Estimates for ideal, clean interfaces

formula & functional & remark & work of separation [J/m²] \\
\hline
Zr$_{5}$Te$_{4}$(100) on top of TiSi$_{2}$(010) (Cmcm) & estimated r2SCAN+rVV10 & - & 1.12 \\
Pm-3n Mo3Ga(100) on Fm-3m Tl2PtCl6(111) & estimated r2SCAN+rVV10 & this method failed a lab check: work of separation & 1.77 \\
Nb$_{3}$B$_{2}$(110) on top of DyH$_{2}$(111) & estimated r2SCAN+rVV10 & - & 2.69 \\
LuPd(100) on top of PtTe$_{2}$(0001) & estimated r2SCAN+rVV10 & - & 2.23 \\
MnPt(110) on top of Na(110) & estimated r2SCAN+rVV10 & - & 1.59 \\
Pm-3m ScPd3(110) on I-4 Zr3Te(110) & estimated r2SCAN+rVV10 & - & 4.56 \\
Rb$_{2}$PbCl$_{6}$(111) on top of hexagonal CdSe(10-10) & estimated r2SCAN+rVV10 & - & 0.27 \\
Pm-3m RuAl(110) on P4/mbm Nb3B2(100) & estimated r2SCAN+rVV10 & - & 4.85 \\
CdSnP$_{2}$(100) on top of rhombohedral CuAlO$_{2}$(01-12) & estimated r2SCAN+rVV10 & - & 0.57 \\
ZrRu(111) on top of PrHg(110) & estimated r2SCAN+rVV10 & - & 3.19 \\
YSb(100) on top of NbB(111) & estimated r2SCAN+rVV10 & - & 2.32 \\
Pt$_{2}$Ge$_{3}$(100) on top of BaPbO$_{3}$(110) & estimated r2SCAN+rVV10 & this method failed a lab check: work of separation & 2.25 \\
Ni(110) on top of SmRh(110) & estimated r2SCAN+rVV10 & - & 3.59 \\
Mo$_{2}$GaC(0001) on top of LaMg$_{3}$(111) & estimated r2SCAN+rVV10 & - & 3.38 \\
Ir(100) on top of ScSb(100) & estimated r2SCAN+rVV10 & - & 3.4 \\
RbN$_{3}$(101) on top of CaSc$_{2}$O$_{4}$(001) & estimated r2SCAN+rVV10 & - & 0.83 \\
V(110)/Sr-ended orthorhombic perovskite-type SrZrO$_{3}$(101) interface & estimated r2SCAN+rVV10 & this method failed a lab check: a work of adhesion's change between two substrates & 1.71 \\
MoP(0001) on top of Pd$_{2}$Si(0001) & estimated r2SCAN+rVV10 & - & 4.41 \\
Pt$_{2}$B(0001) on top of ZrNi$_{3}$(10-10) & estimated r2SCAN+rVV10 & - & 4.45 \\
P4/mmm CoPt(101) on C2/m TaSb2(20-1) & estimated r2SCAN+rVV10 & - & 2.42 \\
SrHBr(001) on top of Ba$_{2}$TiO$_{4}$(10-1) & estimated r2SCAN+rVV10 & - & 0.56 \\
I4/m Ti5Te4(110) on Pmc21 AlGaN2(100) [wurtzite (11-20)] & estimated r2SCAN+rVV10 & this method failed a lab check: work of separation & 0.97 \\
Cmcm VB(010) on F-43m GaN(110) & estimated r2SCAN+rVV10 & this method failed a lab check: work of separation & 3.66 \\
ErMg(110) on top of NdCd(111) & estimated r2SCAN+rVV10 & - & 1.98 \\
Pm-3m FeRh(100) on I-43d Bi4Ge3O12(100) & estimated r2SCAN+rVV10 & this method failed a lab check: work of separation & 2.26 \\
RhSi(110) on top of SrHfO$_{3}$(001) & estimated r2SCAN+rVV10 & this method failed a lab check: work of separation & 1.58 \\
Pnma ZrPtGe(100) on I-42m Ag2ZnSnS4(001) & estimated r2SCAN+rVV10 & this method failed a lab check: work of separation & 3.25 \\
CuS(0001) on top of Co$_{2}$B(101) & estimated r2SCAN+rVV10 & - & 2.48 \\
RhTe(10-10) on top of InGaO$_{3}$(0001) & estimated r2SCAN+rVV10 & this method failed a lab check: work of separation & 0.74 \\
FeAl$_{3}$Si$_{2}$(100) on top of SrN$_{6}$(001) & estimated r2SCAN+rVV10 & this method failed a lab check: work of separation & 0.63 \\
LaPt$_{2}$(110) on top of Ti(0001) & estimated r2SCAN+rVV10 & - & 4 \\
Hf$_{3}$Al$_{3}$C$_{5}$(0001) on top of SrHg(100) & estimated r2SCAN+rVV10 & - & 2.1 \\